formula	space group	system	functional	remark	result
Sr$_2$Sc$_2$Ba$_2$O$_7$	Ima2, orthorhombic	-	ML-r2SCAN+U	-	energy of formation -3.34 eV per atom
BaRh$_2$Sb$_2$	C2/c, monoclinic	-	ML-r2SCAN	-	resistivity at 300 K 74 μΩ cm
β-In$_{0.25}$Al$_{0.75}$GaO$_3$–β-Al$_{0.75}$In$_{0.5}$Ga$_{0.75}$O$_3$ heterointerface, coherently strained to (010)-oriented β-Al$_{0.5}$Ga$_{1.5}$O$_3$	-	-	an ML model of a dielectric-dependent hybrid with spin–orbit coupling	this method failed a lab check	electron barrier from the first layer into the second -0.61 eV
cubic spinel CuRh$_2$O$_4$	-	-	ML-HSE06	-	estimated band gap 0.00 eV
ZrTe$_2$/monolayer MoSi$_2$N$_4$ contact	-	-	ML-r2SCAN+rVV10 with HSE06 band edges	this method failed a lab check	electron barrier 1.37 eV
Ca/4H-SiC(0001) metal-semiconductor junction	-	-	ML-r2SCAN	-	interface energy 1.09 J/m²
cubic PbSe(100)/tetragonal SrO$_2$(001)	-	-	ML-r2SCAN+rVV10	this method failed a lab check	work of separation 0.43 J/m²
Gd$_5$Mn$_8$Fe$_2$Mo$_6$Ir$_2$	P4/mmm, tetragonal	-	ML-r2SCAN	-	energy of formation -0.09 eV per atom
Ca$_3$Ga$_2$As$_4$	C2/c, monoclinic	(1 1 $\bar{1}$) slab, from the bulk band edges	ML-r2SCAN	-	ionization potential 3.68 eV
Cu$_2$Pt	P6/mmm, hexagonal	(30$\bar{3}$1) slab	ML-r2SCAN	-	surface energy 1.79 J/m²
Ga$_3$Si$_2$Pt$_6$	P3m1, trigonal	(10$\bar{1}$0) slab	ML-r2SCAN	-	surface energy 1.26 J/m²
La$_2$Lu$_4$Al$_3$Ni$_5$B$_6$Pd$_{10}$	P3m1, trigonal	-	ML-r2SCAN	-	shear modulus 55 GPa